ML-r²SCAN gives BaAu3Si (space group #160) a predicted band gap of 0.00 eV.